Machine-learning estimates, not calculations

Q: What does ML-estimated r2SCAN+rVV10 give for WB(112) [I4₁/amd] on top of AlO₂H(100) [Pnma] (remark: this method failed a lab check: work of separation)?
A: The W_sep is 0.6 J/m².

Task: estimate the ML-estimated r2SCAN+rVV10 result for Au(110) [Fm3̄m] on top of ZnGa₂O₄(100) [Fd3̄m] (remark: this method failed a lab check: work of separation).
Answer: W_sep 1.1 J/m²

Q: What does ML-estimated r2SCAN+rVV10 give for Mo₃B₂(100) [P4/mbm] on top of BaCu₄S₃(021) [Cmcm] (remark: this method failed a lab check: work of separation)?
A: The W_sep is 2.4 J/m².

Task: estimate the ML-estimated r2SCAN+rVV10 result for I41md NbP(001) on P63/mmc Ho(0001).
Answer: W_sep 3.7 J/m²

Task: estimate the ML-estimated r2SCAN+rVV10 result for Pm-3m PrMg(110) on P-62m TaN(11-20).
Answer: W_sep 2.9 J/m²

Q: What does ML-estimated r2SCAN+rVV10 give for V(110) in contact with YTaO₄(010) (M′-fergusonite type) (remark: this method failed a lab check: a work of adhesion's change between two substrates)?
A: The W_sep is 2.1 J/m².

Q: What does ML-estimated r2SCAN+rVV10 give for Cu₂CdGeTe₄(001) [I4̄2m] on top of SrTiO₃(100) [Pm3̄m]?
A: The W_sep is 0.6 J/m².

Task: estimate the ML-estimated r2SCAN+rVV10 result for ZrN(100) [Fm3̄m] on top of TiSi(210) [Pnma].
Answer: W_sep 1.7 J/m²

Task: estimate the ML-estimated r2SCAN+rVV10 result for VN(100) [Fm3̄m] on top of ZrSi₂(001) [Cmcm].
Answer: W_sep 1.8 J/m²

Q: What does ML-estimated r2SCAN+rVV10 give for Pnma PdGe(011) on P63/mmc AuSn(10-10)?
A: The W_sep is 1.8 J/m².

Q: What does ML-estimated r2SCAN+rVV10 give for TaB(010) [Cmcm] on top of Ti₂GaC(0001) [P6₃/mmc]?
A: The W_sep is 5.4 J/m².

Q: What does ML-estimated r2SCAN+rVV10 give for ZrTe₂(0001) [P3̄m1] on top of GaAs(100) [F4̄3m] (remark: this method failed a lab check: work of separation)?
A: The W_sep is 0.3 J/m².

Q: What does ML-estimated r2SCAN+rVV10 give for CaTi₂O₄(021) [Cmcm] on top of Ga(111) [Cmce]?
A: The W_sep is 2.3 J/m².

Q: What does ML-estimated r2SCAN+rVV10 give for LaRu₂(100) [Fd3̄m] on top of CoB(210) [Pnma]?
A: The W_sep is 3.6 J/m².

Q: What does ML-estimated r2SCAN+rVV10 give for ZrPtGe(100) [Pnma] on top of CdZnTe₂(001) [P4̄m2] [zincblende (100)] (remark: this method failed a lab check: work of separation)?
A: The W_sep is 2 J/m².

Q: What does ML-estimated r2SCAN+rVV10 give for Pm-3m PdCu3(110) on P4/mbm KAlF4(001) (remark: this method failed a lab check: work of separation)?
A: The W_sep is 0.3 J/m².

Task: estimate the ML-estimated r2SCAN+rVV10 result for IrO₂(101) [P4₂/mnm] on top of InS(010) [Pnnm] (remark: this method failed a lab check: work of separation).
Answer: W_sep 2 J/m²

Q: What does ML-estimated r2SCAN+rVV10 give for I4/m Nb5Te4(110) on Pnma ZrGe(001)?
A: The W_sep is 1.2 J/m².

Q: What does ML-estimated r2SCAN+rVV10 give for Im-3m K(110) on Cmcm ZrSi2(001)?
A: The W_sep is 0.8 J/m².

Q: What does ML-estimated r2SCAN+rVV10 give for Zr₂Si(211) [I4/mcm] on top of PdCoO₂(011̄2) [R3̄m]?
A: The W_sep is 3.6 J/m².

Q: What does ML-estimated r2SCAN+rVV10 give for PtSb(101̄1) [P6₃/mmc] on top of Bi₂OS₂(001) [P4/nmm] (remark: this method failed a lab check: work of separation)?
A: The W_sep is 0.7 J/m².

Q: What does ML-estimated r2SCAN+rVV10 give for Ru(0001) in contact with SiO₂(110) (rutile structure) (remark: this method failed a lab check: a work of adhesion's change between two substrates)?
A: The W_sep is 1.2 J/m².

Q: What does ML-estimated r2SCAN+rVV10 give for Hf₅Al₃N(101̄1) [P6₃/mcm] on top of MoTe₂(001) [P2₁/m]?
A: The W_sep is 1.4 J/m².

Q: What does ML-estimated r2SCAN+rVV10 give for SrAu₂O₄(110) [I4₁/a] on top of K₂S(111) [Fm3̄m]?
A: The W_sep is 1.3 J/m².